Estimates, from a fitted model

Columns: ML-estimated forbidden gap [eV]; ML-estimated bulk modulus B [GPa]; ML-estimated melting point [K]; ML-estimated rigidity [GPa]
CaCr2S4 = 1.38, 82, 1676, 38.5
AgGa3O5 = 3.34, 171, 1667, 58
In2SiAg2Te6 = 1.16, 29.8, 958, 14.3
Sn0.3Si0.7 = 0.77, 76, 1097, 45.9
In3Ga13Sb6P10 = 1.32, 73, 1129, 39.1
Ba1.92Sr0.08TaAlO6 = 4.56, 169, 2323, 102
CsCeZnS3 = 2.68, 28.5, 1533, 15.3
RbBa2Br5 = 6.13, 20.1, 989, 10.1
Rb2Al12S19 = 3.61, 32.7, 1380, 19.2
MgAlAu2S4 = 2.55, 55, 1205, 18.8
Gd(AgS)3 = 1.76, 61, 1283, 20.0
Ti2SiSe4 = 0.54, 66, 1364, 36.4
LiBiSe2 = 0.21, 40.4, 1120, 21.0
H56Ni4BiC24F9 = 4.10, 12.5, 350, 8.0
orthorhombic KCe(MoO4)2 [Pbcn, orthorhombic] = 2.59, 55, 1393, 25.2
Ca2HfTiTe6 [P21/c] = 0.13, 37.6, 1362, 21.1
SbMnCrSe5 = 0.60, 40.7, 1037, 20.6
CuFe0.9Mn0.1O2 = 1.27, 150, 1511, 45.9
Ca2HoSbO6 = 4.14, 150, 2420, 80
Ga2NiSe4 = 1.17, 39.1, 1215, 20.7
Ba3Ga2As4 = 1.05, 40.6, 1456, 24.3
LiCoCuSnS4 = 1.40, 55, 1116, 22.6
cubic K3DyCl5.98F0.02 [Fm-3m, cubic] = 6.38, 17.0, 1018, 8.4
Ca4Sb3S8Cl = 1.96, 39.8, 1139, 20.5
Rh0.1Ru0.9Se2 = 0.74, 149, 1613, 90
Cs2SnI5.5Cl0.5 = 1.28, 10.4, 710, 5.1
Na3HS0.75O0.25 = 3.54, 29.7, 953, 20.0
Ba15Gd2As4Se2S26 = 2.37, 39.3, 1437, 18.0
triclinic KTiBa2Si2O8F [P1, triclinic] = 3.90, 77, 1599, 41.1
trigonal Cs3Sb1.91Bi0.09Cl9 [P321, trigonal] = 2.88, 12.9, 855, 7.0
BaCrTeF = 1.33, 46.9, 1458, 24.5
Cu2.09Zn0.848Cd0.212Ge0.95Se4 = 1.36, 66, 1134, 26.9